CaFe2I6 (C2/c)
functional: ML-HSE06
estimated band gap Eg: 3.11 eV

Ta5B6 on AlGaN2(10-10)
functional: ML-r²SCAN with HSE06 band edges
remark: this method failed a lab check
n-SBH: 1.77 eV

NaSr4SbO7 (P63mc), (0001) surface, from the bulk band edges
functional: ML-HSE06
ionization potential (IP): 4.13 eV

cubic TbHg(100)/SiO2(101) (P4_12_12) contact
functional: ML-r²SCAN+rVV10 with HSE06 band edges
remark: this method failed a lab check; 4f levels left out
n-SBH: 2.01 eV

Li(110) on Ta-ended Ta2AlC(0001) (211 MAX structure)
functional: ML-r²SCAN+rVV10
remark: this method failed a lab check
ideal work of separation: 2.33 J/m²

Ba2RhO4 (P-62m), Rh migration by the vacancy mechanism, path: the easiest
functional: ML-r²SCAN on a learned potential's paths
migration energy barrier: 2.28 eV

La2SnTe (P4/mmm, no. 123)
functional: ML-r²SCAN
formation energy: -1.40 eV per atom

Ho3AlS6 (Cmc2_1, no. 36)
functional: ML-r²SCAN+rVV10
formation energy: -2.17 eV per atom

RbInS3 (P21/c)
functional: ML-r²SCAN
bulk elastic modulus: 16.1 GPa

β-Ga2O3(100) with a Rh2Sn overlayer
functional: ML-r²SCAN with HSE06 band edges
remark: this method failed a lab check
n-SBH: 0.58 eV

K3Sc2AlF12 (P-1, no. 2)
functional: ML-r²SCAN
r2SCAN-calculated ε_inf: 2.06

K8Mn6VB2F28 (P1, no. 1)
functional: ML-r²SCAN+U and HSE06
εs: 7.8

cubic LuPd(110)/orthorhombic As2SO6(001) contact
functional: ML-r²SCAN+rVV10 with HSE06 band edges
remark: this method failed a lab check
n-SBH: 2.40 eV

amorphous Nb71Ta29 oxide
functional: ML-r²SCAN+rVV10
remark: a learned potential made the glass
density (d): 5.02 g/cc

Fe4Pr3P4 (Immm), (121) surface
functional: ML-RPBE
DFT-RPBE OH adsorption energy: -1.23 eV

Na3In2(VO4)3 (C2/c, no. 15)
functional: ML-r²SCAN
bulk elastic modulus: 70 GPa

ordered Sr0.5Ca1.5Si (Pmc2_1, no. 26)
functional: ML-r²SCAN
εs: 25.7

melilite-type Ba2MgSi2O7, substitutional N on the O site
functional: ML-HSE06
remark: further charges may be stable
charge-state transition level (+/0) referenced to the VBM: 0.88 eV

amorphous Zr0.42Ta0.31Hf0.27Ox
functional: ML-r²SCAN+rVV10
remark: a learned potential made the glass
density (d): 7.37 g/cc

Ti2CoO5 (P2/m, no. 10)
functional: ML-r²SCAN+U
effective hole mass: 9.2 m_e

RbK5Br6 (C2/m, no. 12), (010) face
functional: ML-r²SCAN+rVV10
surface energy σ: 0.26 J/m²

SrZn2N2 (I4/mcm, no. 140)
functional: ML-r²SCAN
r2SCAN-calculated ε_inf: 6.90

Fe5P (Cmmm)
functional: ML-r²SCAN
plasma energy: 4.53 eV

AcScO2S (P4mm, no. 99)
functional: ML-HSE06
ε_inf: 4.40

ZrFeB4 (Cmmm, no. 65), B_Zr–Zr_B double antisite, charge: 0
functional: ML-r²SCAN
defect formation energy E_form of a closely spaced antisite pair: 7.49 eV

Rh12IrPt3 (P4/mmm, no. 123)
functional: ML-r²SCAN
plasma energy: 7.43 eV

Zn3InN3 (P2, no. 3), (100) face
functional: ML-r²SCAN
E_vac − EF: 4.64 eV

I4/mcm Mo5Si3(100) on Immm RbO(011)
functional: ML-r²SCAN+rVV10 with HSE06 band edges
remark: this method failed a lab check
n-SBH: 1.94 eV

amorphous Ta0.49Ti0.26Te0.2Nb0.05Ox
functional: ML-r²SCAN+rVV10
remark: a learned potential made the glass
Young's modulus: 83 GPa

SnSi2O5 (P-1, no. 2), at a temperature of 300 K
functional: ML-r²SCAN
κ_lat without phonon-isotope scattering: 2.39 W m-1 K-1

amorphous Si0.8Al0.2Ox
functional: ML-r²SCAN with HSE06's shift
remark: a learned potential made the glass; this method failed a lab check
estimated Tauc gap: 6.97 eV

film of Au(001) on TiC(001)
functional: ML-r²SCAN+rVV10
remark: this method failed a lab check
ideal work of separation: 2.04 J/m²